ML estimates for possibly hypothetical materials (not first-principles results):

ML-r2SCAN meta-GGA run on Li5GdO5 (C2/m) finished: electron effective mass m* = 1.1 m0